compound & space group & functional & remark & highest optical phonon frequency at Γ [cm-1] \\
\hline
AlBe2MgP3 & Cc & ML-r2SCANh & without LO-TO splitting & 570 \\
AlAsS4Zn2 & I-42m & ML-r2SCAN & without LO-TO splitting & 427 \\
Al6Ga4Hf3Ti3Zn2 & R3m & ML-r2SCAN & without LO-TO splitting & 370 \\
BaO3PtSr & C2/m & ML-r2SCAN & without LO-TO splitting & 630 \\
Cs2GeS3 & Cc & ML-r2SCAN & without LO-TO splitting & 433 \\
GeIrO2 & Pm & ML-r2SCAN+rVV10 & without LO-TO splitting & 723 \\
Y2CrO2 & I4/mmm & ML-r2SCAN & without LO-TO splitting & 482 \\
ZnSeO3 (zinc selenite) & Pbca & ML-r2SCAN & without LO-TO splitting & 855 \\